Compound; Theory; Remark; Estimated Tauc gap [eV]
amorphous titanium silicon oxide (Si/(Ti+Si) = 0.35); ML-r2SCAN with HSE06's shift; "a learned potential made the glass; this method failed a lab check"; 4.3
amorphous La-Ca-O-N (cation ratio La:Ca = 71:29, N/(N+O) = 0.3); ML-r2SCAN with HSE06's shift; "a learned potential made the glass; this method failed a lab check"; 2.8
amorphous HfTiScOx (Hf:Ti:Sc = 82:13:5); ML-r2SCAN with HSE06's shift; "a learned potential made the glass; this method failed a lab check"; 4.4
amorphous Al-Zr-Si-O-N (cation ratio Al:Zr:Si = 84:10:6, N/(N+O) = 0.06); ML-r2SCAN with HSE06's shift; "a learned potential made the glass; this method failed a lab check"; 5.2
amorphous Al46Mo41Sc13 oxide; ML-r2SCAN with HSE06's shift; "a learned potential made the glass; this method failed a lab check"; 4.1
amorphous TaMgOx (Ta:Mg = 88:12); ML-r2SCAN with HSE06's shift; "a learned potential made the glass; this method failed a lab check"; 4.7
amorphous Ge67Mo33 oxide; ML-r2SCAN with HSE06's shift; "a learned potential made the glass; this method failed a lab check"; 4.3
amorphous ZnSiYOx (Zn:Si:Y = 51:38:11); ML-r2SCAN with HSE06's shift; "a learned potential made the glass; this method failed a lab check"; 4.2